Learned estimates of DFT results for known or invented materials.

[ML-r²SCAN+rVV10] amorphous Hf71Mg17Al12 oxynitride with 20% N (remark: a learned potential made the glass): energy of formation ΔE_f = -3.14 eV per atom
[ML-HSE06 + SOC] interface of In0.1875Al0.8125As0.3125Sb0.6875 with In0.125Al0.875As0.5Sb0.5, strained to GaSb (001) (remark: this method failed a lab check): ΔE_v (first layer relative to the second layer) = 0.09 eV